# Neural-network predictions for possibly hypothetical materials

[ML-r2SCAN] trigonal Sr6Ca3Ga6Cu (P-3m1, No. 164): bare plasma frequency ωpl = 2.21 eV
[ML-r2SCAN] orthorhombic BeSiS3(131) surface (C2221, No. 20): valence band maximum below the vacuum level = 6.48 eV
[ML-r2SCAN+rVV10] cubic BP(110) with an orthorhombic GeSe(100) overlayer (remark: this method failed a lab check): interface separation energy = 0.78 J/m²
[ML-r2SCAN+rVV10] trigonal GeO2(10-10) with an orthorhombic NiSi(111) overlayer (remark: this method failed a lab check): interface separation energy = 2.65 J/m²